Estimates from a network trained on simulations for real and hypothetical materials (not simulated directly)

1. amorphous Si56Mg44 oxynitride with 50% N: ML-r²SCAN with HSE06's shift (remark: a learned potential made the glass; this method failed a lab check) estimated Tauc gap 4.8 eV